Estimates for ideal, clean interfaces

P63/mmc Pt2Si3(0001) on P63/mmc Hf2S(0001); ML-predicted r²SCAN+rVV10; work per unit area to separate the interface into two free surfaces: 3.99 J m⁻²
Ga(010)/Ta₂O₅(100); ML-predicted r²SCAN+rVV10 (remark: this method failed a lab check: a work of adhesion's change between two substrates); reversible work per unit area to separate the interface into two free surfaces: 0.67 J m⁻²